Output of a DFT surrogate for possibly hypothetical materials (not first-principles results).

1. tetragonal Sn (space group I4_1/amd), dilute Sc impurity: ML-DFT-r2SCAN impurity solution energy relative to its pure element -0.6 eV